Estimates for ideal, clean interfaces

Pm-3m MgAu(111) on C2/m Gd3BiO3(20-1) by ML-predicted r²SCAN+rVV10 (remark: this method failed a lab check: work of separation) -> work per unit area to separate the interface into two free surfaces 1.76 J/m²